Compound; Space group; Method; Cell volume per atom [Å³/atom]
Fe3YBiSe3; P-4m2; ML-r²SCAN+rVV10; 21.4